Machine-learning estimates, not calculations

formula  symmetry  case  method  remark  result
anatase (TiO2)  -  Cl(O)-N(O) complex  ML-predicted HSE06  shallow levels aren't counted  (+8/+6) defect level above the top of the valence band 1.26 eV
bixbyite In2O3  -  B(In)-Lu(In) complex  ML-predicted HSE06  shallow levels aren't counted  (+1/0) defect level above the top of the valence band 0.74 eV
SiC  F-43m  As migration by the vacancy mechanism, 3C, on C's site, paired with a vacancy of C, charge +1  surrogate r2SCAN  -  migration barrier 5.7 eV
m-HfO2  -  Nb(Hf)-Fe(i) complex  ML-HSE06  shallow levels aren't counted  (+4/+3) defect level above the top of the valence band 1.53 eV
α-Al2O3  R-3c  Mn on Al's site next to interstitial C  ML-HSE06  -  E_b (energy cost of separating the pair) for (Mn(Al)-C(i))^{-1} formed from Mn(Al)^{-1} + C(i)^{0} 1.06 eV
c-Si  -  Cu(i)-K(i) complex  ML-HSE06  shallow levels aren't counted  (+2/+1) defect level above the top of the valence band 0.64 eV
diamond-cubic C  -  Ag interstitial migration, q=+1  ML-predicted HSE06  -  migration barrier 3.97 eV
wurtzite AlN  -  Ga(N)-Si(Al) complex  estimated HSE06  -  E_b (energy cost of separating the pair) for neutral pair from neutral constituents 3.44 eV
rhombohedral LaAlO3  -  Zr interstitial migration, q=+2  ML-HSE06  -  migration barrier 1.83 eV
zincblende GaP  -  Hf interstitial migration, q=+4  ML-r2SCAN  -  migration barrier 1.97 eV
HfZrO4  Pc, No. 7  In(Zr)-P(Hf) complex, atomically ordered alloy  estimated HSE06  shallow levels aren't counted  (+1/0) defect level below the bottom of the conduction band 4.93 eV
fluorite-type CaF2  -  N interstitial migration, q=0  ML-estimated r2SCAN  -  migration barrier 0.65 eV
low quartz (SiO2)  -  Li(Si)-Vac(O) complex  surrogate HSE06  shallow levels aren't counted  (+1/−1) defect level below the bottom of the conduction band 5.15 eV
wurtzite GaN  -  Nb(Ga)-Cu(i) complex  ML-HSE06  -  E_b (energy cost of separating the pair) for (Nb(Ga)-Cu(i))^{+3} formed from Nb(Ga)^{+2} + Cu(i)^{+1} -0.57 eV
α-quartz GeO2  -  Co interstitial migration, q=0  ML-r2SCAN  -  migration barrier 0.4 eV
2H-WS2  P63/mmc, No. 194  K(W)-N(S) complex  ML-predicted HSE06  -  E_b (energy cost of separating the pair) for Fermi level at the conduction band minimum -0.63 eV
zincblende ZnTe  -  Au interstitial migration, q=-1  estimated r2SCAN  -  migration barrier 0.72 eV
monoclinic ZrO2  P21/c, No. 14  Vac(Zr)-Vac(Zr) complex  ML-HSE06  shallow levels aren't counted  (−1/−2) defect level below the bottom of the conduction band 3.42 eV
rhombohedral YOF  -  vacancy-mediated Re diffusion on the Y sublattice, q=+1  surrogate r2SCAN  -  migration barrier 3.64 eV
diamond-cubic Ge  -  I(Ge)-In(Ge) complex  estimated HSE06  shallow levels aren't counted  (+2/+1) defect level above the top of the valence band 0.47 eV
InGaZnO4  P2/m, No. 10  Sr(In)-Na(i) complex, atomically ordered alloy  surrogate HSE06  -  E_b (energy cost of separating the pair) for neutral pair from neutral constituents 2.99 eV
β-Si3N4  -  Br(N)-Fe(Si) complex  ML-predicted HSE06  shallow levels aren't counted  (+1/0) defect level above the top of the valence band 2.51 eV
h-BN  -  Cd(B)-Vac(N) complex  ML-HSE06  -  E_b (energy cost of separating the pair) for (Cd(B)-Vac(N))^{0} formed from Cd(B)^{-1} + Vac(N)^{+1} 4.93 eV
HfSiO4  I41/amd, No. 141  Co(i)-N(i) complex  surrogate HSE06  -  E_b (energy cost of separating the pair) for (Co(i)-N(i))^{+5} formed from Co(i)^{+3} + N(i)^{+2} -1.92 eV